Within ML-r2SCAN meta-GGA, ZrPd15Sn4 (P4/mmm) is found to have an average volume per atom of 16.0 Å³ per atom.